Calculated results with some random noise added

According to approximate HSE06, F on O's site next to Si on Hf's site in HfSiO4 (I41/amd) has a 0/-1 level below the conduction band minimum of 2.09 eV. According to approximate HSE06, a phosphorus vacancy paired with an extra, interstitial hydrogen atom in 3C-GaP (remark: v_P–H_i(-2) can rearrange into a lower defect; v_P–H_i can rearrange into a lower defect) has a -1/-2 level below the conduction band minimum of 0.29 eV. At the approximate HSE06 level, the Ba_Hf-F_i pair in monoclinic HfO2 (remark: Ba_Hf–F_i can rearrange into a lower defect) shows a 0/-1 transition level relative to the CBM (downward) of 4.69 eV. According to approximate HSE06, Al on Zr's site next to Ti on Hf's site in HfZrO4 (Pc) (an ordered alloy) has a -1/-2 thermodynamic level below the CBM of 1.17 eV. According to approximate HSE06, Ga on Al's site next to N on O's site in α-Al2O3 has a distance of the +1/0 level below the conduction band of 6.7 eV.